Surrogate-model predictions

- P6/mmm LaGa2(0001) deposited on P63mc CdSe(11-20): ML-predicted r2SCAN+rVV10 (remark: this method failed a lab check: work of separation) work of separation 1.83 J/m^2
- Pbcm PbO(100) on P63/mmc InSe(0001): ML-predicted r2SCAN+rVV10 work of separation 0.29 J/m^2